ML estimates for known or invented materials (not calculations)

We ran ML-HSE06 with spin-orbit coupling on LiAg3S2 (Pm, No. 6) and found that its predicted bandgap energy is 1.12 eV.
When Li3Sb2PPd3O15 (P-1, No. 2) is calculated with ML-HSE06 hybrid DFT, the predicted bandgap energy is 2.74 eV.
When GaSbS4 (P2/m, No. 10) is calculated with ML-G0W0 with spin-orbit coupling, the predicted bandgap energy is 1.12 eV.
When MgSc2Si2Sn4Se12 (Pnma) is calculated with ML-HSEsol, the predicted bandgap energy is 1.78 eV.
We ran ML-HSE06 hybrid DFT on Ba8AuY5 (Pmc2_1, No. 26) and found that its predicted bandgap energy is 0.00 eV.
We ran ML-HSE06 hybrid DFT on NaMg2Mo2O10H3 (C2/m) and found that its predicted bandgap energy is 5.79 eV.
When Ge2As2S7 (Pba2) is calculated with ML-HSE06 hybrid DFT, the predicted bandgap energy is 3.13 eV.
When Cs4In6Hg3Mo6O12 (P-3m1, No. 164) is calculated with ML-HSEsol, the predicted bandgap energy is 0.15 eV.
When YVO4 (Cmcm, No. 63) is calculated with ML-HSE06 hybrid DFT, the predicted bandgap energy is 4.96 eV.
We ran ML-HSEsol on BeIn2Te4 (P-42m, No. 111) and found that its predicted bandgap energy is 1.48 eV.
When In3Si2Pd6O14 (Pm, No. 6) is calculated with ML-GW (G₀W₀@HSE06), the predicted bandgap energy is 1.17 eV.
We ran ML-HSE06 hybrid DFT on Ti(CrO4)(SeO3) (P-3, No. 147) and found that its predicted bandgap energy is 3.18 eV.
We ran ML-HSE06 hybrid DFT on SrLa12Sn2TcO24 (R-3, No. 148) and found that its predicted bandgap energy is 2.32 eV.
When Cs2Mg3Te4 (Pnma, No. 62) is calculated with ML-HSE06 hybrid DFT, the predicted bandgap energy is 3.21 eV.
We ran ML-HSE06 hybrid DFT on Rb3Mg2BrCl6 (I4/mmm, No. 139) and found that its predicted bandgap energy is 5.71 eV.
When NbTa2Se4S2 (R3m, No. 160) is calculated with ML-HSE06 hybrid DFT, the predicted bandgap energy is 0.00 eV.
When ordered Hf0.25Ti0.75O2 (C2, No. 5) is calculated with ML-DD-r2SCANH with spin-orbit coupling, the predicted bandgap energy is 4.49 eV.
We ran ML-DD-r2SCANH with spin-orbit coupling on Rb2Sn3Se4O2 (P-1, No. 2) and found that its predicted bandgap energy is 2.79 eV.
We ran ML-HSE06 hybrid DFT on CaY2Ge2 (P4/mbm, No. 127) and found that its predicted bandgap energy is 0.00 eV.
We ran ML-HSE06 hybrid DFT on NaAg2NbBr8 (P-1, No. 2) and found that its predicted bandgap energy is 0.88 eV.
We ran ML-HSE06 hybrid DFT on Hf2Ag3Sn3S8 (P31m, No. 157) and found that its predicted bandgap energy is 0.00 eV.
When TiGeO4 (I4/mmm, No. 139) is calculated with ML-DD-r2SCANH, the predicted bandgap energy is 3.90 eV.
We ran ML-HSE06 hybrid DFT on K2Ti6O13 (C2/m, No. 12) and found that its predicted bandgap energy is 4.47 eV.
When In4AsSi5O18 (Pm, No. 6) is calculated with ML-HSE06 hybrid DFT, the predicted bandgap energy is 1.99 eV.
When LaRhPdMg2 (P4/nmm, No. 129) is calculated with ML-HSE06 hybrid DFT, the predicted bandgap energy is 0.00 eV.
When Ba2GaH7 (P2_1/c, No. 14) is calculated with ML-HSE06 hybrid DFT, the predicted bandgap energy is 4.29 eV.
We ran ML-HSE06 hybrid DFT on Hf4CrSe3S4 (Pmm2, No. 25) and found that its predicted bandgap energy is 0.00 eV.
When LiTl2US4 (P2/m, No. 10) is calculated with ML-HSE06 hybrid DFT, the predicted bandgap energy is 1.60 eV.
When Ba3ScTi2O9 (Cmcm) is calculated with ML-HSE06 hybrid DFT, the predicted bandgap energy is 0.00 eV.
When LaNdH4I2O4 (Pnnm, No. 58) is calculated with ML-HSE06 hybrid DFT (remark: 4f levels left out), the predicted bandgap energy is 4.46 eV.
We ran ML-DD-RSH-CAM with spin-orbit coupling on Sr2MgHfS5 (Cmc2_1, No. 36) and found that its predicted bandgap energy is 2.77 eV.
We ran ML-HSE06 hybrid DFT on FeGa2Cl8 (C2/m, No. 12) and found that its predicted bandgap energy is 3.64 eV.